Q: What does ML-r²SCAN give for a crystalline Mo3ScN4 gate electrode on a-HfO2, with 7 interfacial O atoms per nm² (remark: a learned potential made the glass; this method failed a lab check)?
A: The EWF is 5.03 eV.

Q: What does ML-r²SCAN give for triclinic O7 Sb1 Y3 [P-1, No. 2]?
A: The hole eff. mass is 3.10 mₑ.

Task: estimate the ML-r²SCAN result for rhombohedral Ag1 F7 Y2(11-20) surface [R-3m, No. 166].
Answer: specific surface energy 0.57 J/m²

Q: What does ML-r²SCAN give for the Ti2Pd3/O-terminated diamond(110) contact?
A: The interfacial energy per unit area (γ_int) is -3.22 J/m².

Q: What does ML-r²SCAN give for monoclinic B10 Na2 O17 Tl2(111) surface [C2/c, No. 15]?
A: The ionization potential is 6.01 eV.

Task: estimate the ML-r2SCAN+rVV10 result for glassy Te-Se-Si (40 at.% Se and 11 at.% Si, balance Te) (remark: a learned potential made the glass).
Answer: energy of formation -0.05 eV atom⁻¹

Q: What does ML-r2SCAN+rVV10 with HSE06 band edges give for the osmium(0001)/strontium oxide (001) interface?
A: The Φ_Bn is 2.77 eV.

Task: estimate the ML-r2SCAN with HSE06 band edges result for the Ni4B3/silicon(111) contact (remark: this method failed a lab check).
Answer: Φ_Bn 0.55 eV

Task: estimate the ML-r2SCAN+rVV10 result for glassy ITZO (In:Sn:Zn = 49:31:20) (remark: a learned potential made the glass).
Answer: mass density ρ_m 6.62 g/cm^3

Task: estimate the ML-r²SCAN result for an amorphous SiO2/HfO2 stack with an oxide layer whose cations are 75% lanthanum and 25% strontium (remark: a learned potential made the glass; this method failed a lab check; the HfO2 is largely crystalline).
Answer: Vth change -0.815 V

Q: What does an ML model of a learned potential give for glassy silicon magnesium strontium aluminum oxide (Si0.35Mg0.3Sr0.2Al0.15O1.425)?
A: The ρ_mass is 3.11 g/cm^3.

Q: What does ML-r²SCAN give for amorphous Si52Al44Hf4 oxynitride with 7% N (remark: a learned potential made the glass)?
A: The static relative permittivity is 6.31.

Q: What does ML-r2SCAN+D4 give for tetragonal Be1 Cd1 N4 Si2 [I-4, No. 82]?
A: The formation energy from the elements is -0.97 eV atom⁻¹.

Q: What does ML-r2SCAN+rVV10 give for rhombohedral Ba5 In2 Se6 [R-3m, No. 166]?
A: The predicted VBM–CBM gap is 1.18 eV.

Task: estimate the ML-r²SCAN result for melt-quenched amorphous Sn-In-C (36 at.% In and 8 at.% C, balance Sn, ρ = 2.234 g/cm³) (remark: a learned potential made the glass).
Answer: static relative permittivity 24.1

Q: What does ML-r2SCAN+rVV10 give for monoclinic Bi1 Cu1 Se3 Sr1 [P21/m, No. 11] (remark: without LO-TO splitting)?
A: The highest Γ-point phonon frequency is 179 1/cm.

Q: What does ML-r2SCAN+rVV10 with HSE06 band edges give for the orthorhombic barium chloride (001)/titanium dioxide (110) [P42/mnm] interface?
A: The band offset VBM(BaCl2) − VBM(TiO2) is 0.05 eV.

Task: estimate the ML-r²SCAN result for triclinic B2 N4 Nd1 Y1(110) surface [P1, No. 1].
Answer: specific surface energy 1.42 J/m²

Q: What does ML-r²SCAN give for monoclinic Cd1 H2 O8 Se2(001) surface [P21/c, No. 14]?
A: The specific surface energy is 0.23 J/m².

Task: estimate the ML-r2SCAN+rVV10 result for monoclinic La5 Rh1 Te4(20-1) surface [C2/m, No. 12].
Answer: E_vac − E_F 3.31 eV

Task: estimate the ML-r2SCAN+rVV10 result for thallium(0001)/1L MoSSe (S side down).
Answer: unrelaxed W_sep 0.53 J/m²

Q: What does ML-r²SCAN give for KTi3O(AsO4)(As2O7)2 [Cm]?
A: The total (electronic + ionic) dielectric constant is 14.3.

Task: estimate the ML-r2SCAN+rVV10 result for monoclinic C7H5MnHfO5 [P21/c, No. 14].
Answer: hole eff. mass 20.8 mₑ

Task: estimate the ML-r2SCAN+rVV10 with HSE06 band edges result for the orthorhombic Gd3GaO6(110)/tetragonal magnesium silicon arsenide (100) interface (remark: 4f levels left out).
Answer: band offset VBM(Gd3GaO6) − VBM(MgSiAs2) -2.74 eV

Task: estimate the ML-r2SCAN+rVV10 result for triclinic C18H12CuBrN6S2 [P-1, No. 2].
Answer: predicted VBM–CBM gap 1.17 eV

Task: estimate the ML-RPBE result for the (311) surface of YbAl2 [Fd-3m].
Answer: O adsorption energy (RPBE) -2.27 eV

Task: estimate the ML-r2SCAN+U+rVV10 result for monoclinic Ca1 F5 Ti1 [C2/c, No. 15].
Answer: shear modulus 29.8 GPa

Q: What does ML-r²SCAN give for orthorhombic BeH2 (beryllium hydride) [Ibam, No. 72]?
A: The m_e* is 0.59 mₑ.

Task: estimate the ML-r²SCAN result for orthorhombic F2 H1 O1 P1 [Pbca, No. 61] (remark: without LO-TO splitting).
Answer: highest Γ-point phonon frequency 2636 1/cm

Q: What does ML-r²SCAN give for tetragonal La2 Ni2 Pd8 Rh3 Ru3 Y2 [P-4m2, No. 115]?
A: The formation energy from the elements is -0.42 eV atom⁻¹.

Task: estimate the ML-HSE06 with spin-orbit coupling where it matters, over all directions result for monoclinic ordered HoCuPbSe2.25S0.75 [P21/c, No. 14].
Answer: m_e* 0.47 mₑ

Q: What does an ML model of the study of a defect (r2SCAN+rVV10, against HSE06's band edges, with one trapped carrier's self-interaction removed) give for Sn on the As site (Sn_As) in monoclinic As2 Se7 Si1 [P2/c, No. 13] (remark: further charges may be stable)?
A: The defect formation energy at mid-gap under the most favorable growth conditions is 0.73 eV.